Values estimated by a neural network for possibly hypothetical materials (not calculations)

ML-r2SCAN run on crystalline AuMo gate electrode on amorphous ZrO2 (remark: a learned potential made the glass) finished: work of separation W_sep without relaxation = 1.96 J/m²
ML-r2SCAN run on crystalline Nb3TiN4 gate electrode on amorphous Al2O3 (remark: a learned potential made the glass) finished: work of separation W_sep without relaxation = 1.22 J/m²
ML-r2SCAN run on Sb3Rh gate electrode on amorphous Al2O3 (remark: a learned potential made the glass) finished: work of separation W_sep without relaxation = 0.16 J/m²
ML-r2SCAN run on RuNi gate electrode on amorphous ZrO2 (remark: a learned potential made the glass) finished: work of separation W_sep without relaxation = 2.01 J/m²